Estimates for ideal, clean interfaces

We ran estimated r2SCAN+rVV10 on the cubic YZn (100)/orthorhombic Cr<sub>3</sub>C (001) interface and found that its work of separation is 3.82 J/m². We ran estimated r2SCAN+rVV10 on the tetragonal TaRu (110)/hexagonal Hf (10-10) interface and found that its work of separation is 4.39 J/m². When the hexagonal Sc<sub>5</sub>Ge<sub>3</sub> (10-10)/tetragonal Pt<sub>2</sub>Si (112) interface is calculated with estimated r2SCAN+rVV10, the work of separation is 3.41 J/m². When P63/mmc WSe2(0001) on P-4m2 AlInP2(112) [zincblende (110)] is calculated with estimated r2SCAN+rVV10, the work of separation is 0.27 J/m². When the tetragonal CuAlS<sub>2</sub> (110)/cubic TaRuSb (110) interface is calculated with estimated r2SCAN+rVV10, the work of separation is 1.47 J/m². When the cubic LaMg<sub>3</sub> (100)/cubic BaSe (100) interface is calculated with estimated r2SCAN+rVV10 (remark: this method failed a lab check: work of separation), the work of separation is 0.65 J/m². When Pm-3m ScAl3(100) on P63/mmc Cr2AlC(0001) is calculated with estimated r2SCAN+rVV10, the work of separation is 4.41 J/m². We ran estimated r2SCAN+rVV10 on the hexagonal MoP (10-10)/cubic SiC<sub>2</sub>N<sub>4</sub> (110) interface (remark: this method failed a lab check: work of separation) and found that its work of separation is 0.53 J/m². We ran estimated r2SCAN+rVV10 on Al(111) on MoC(10−11) (tungsten carbide structure) (remark: this method has passed no lab check, and failed one on pairs that react) and found that its work of separation is 3.36 J/m². When P4/mcc NbTe4(110) on F-43m SiGe(110) is calculated with estimated r2SCAN+rVV10 (remark: this method failed a lab check: work of separation), the work of separation is 1.11 J/m². We ran estimated r2SCAN+rVV10 on the cubic Li (110)/cubic CuI (111)B interface (remark: this method failed a lab check: work of separation) and found that its work of separation is 0.97 J/m². When the cubic TiRu (111)/cubic LuIr<sub>2</sub> (100) interface is calculated with estimated r2SCAN+rVV10, the work of separation is 4.52 J/m². When the hexagonal WN (0001)/hexagonal VB<sub>2</sub> (10-11) interface is calculated with estimated r2SCAN+rVV10, the work of separation is 5.45 J/m². When the orthorhombic Y<sub>3</sub>Ge<sub>4</sub> (001)/orthorhombic BaSiN<sub>2</sub> (010) interface is calculated with estimated r2SCAN+rVV10 (remark: this method failed a lab check: work of separation), the work of separation is 0.53 J/m². We ran estimated r2SCAN+rVV10 on the rhombohedral LaCuO<sub>2</sub> (01-12)/cubic ZnGa<sub>2</sub>O<sub>4</sub> (100) interface and found that its work of separation is 1.63 J/m². We ran estimated r2SCAN+rVV10 on an Os (0001) coating on GaN (10−10) (wurtzite structure) (remark: this method failed its lab check) and found that its work of separation is 2.35 J/m².